Estimated by a model fitted to DFT

Migration of the manganese interstitial in Al2O3 (aluminum(III) oxide) (C2/m) (θ-phase, singly positive) was studied in estimated r2SCAN, where its migration barrier equals 0.37 eV.